Compound; Space group; Functional; low-frequency dielectric constant
K2Na2ScIn3O8; R-3m; ML-r2SCANh; 10.7
Ca2SnTe3; I4/mmm, no. 139; ML-DFT (r2SCAN); 74
SrCdNi2C4O12; P4/mbm, no. 127; ML-r2SCAN+U, with HSE06's ε∞; 8.6
InFeRh2F12; R-3c, no. 167; ML-DFT (r2SCAN); 6.29